HgZnTe2 in P-4m2 by ML-r²SCAN+rVV10 → κ$_L$ (avg., isotopically pure, 300 K, r2SCAN-BTE) 1.5 W m⁻¹ K⁻¹
LaCu2AlSe4 in Cm, temperature: 300 by ML-r²SCAN → κ$_L$ (avg., isotopically pure, 300 K, r2SCAN-BTE) 1.0 W m⁻¹ K⁻¹
CaCoP$_4$O$_{12}$ in C2/c, at a temperature of 300 K by ML-r²SCAN+U → phonon thermal conductivity of the isotopically pure crystal 1.3 W m⁻¹ K⁻¹
BaGaC$_2$ (barium gallium carbide) in P4$_1$, temperature: 300 by ML-r²SCAN+rVV10 → κ$_L$ (avg., isotopically pure, 300 K, r2SCAN-BTE) 2.7 W m⁻¹ K⁻¹
BaTaO$_2$N in P4mm, at a temperature of 300 K by ML-r²SCAN → phonon thermal conductivity of the isotopically pure crystal 11 W m⁻¹ K⁻¹
PbSnO3 in I4/m, temperature: 300 by ML-r²SCAN → κ$_L$ (avg., isotopically pure, 300 K, r2SCAN-BTE) 2.4 W m⁻¹ K⁻¹
K$_2$NiSi$_2$ (potassium nickel silicide) in Cmcm, at a temperature of 300 K by ML-r²SCAN+rVV10 → phonon thermal conductivity of the isotopically pure crystal 1.9 W m⁻¹ K⁻¹
Rb$_4$AgAuBi$_2$ intermetallic in P$\bar{1}$, temperature: 300 by ML-r²SCAN+rVV10 → κ$_L$ (avg., isotopically pure, 300 K, r2SCAN-BTE) 0.4 W m⁻¹ K⁻¹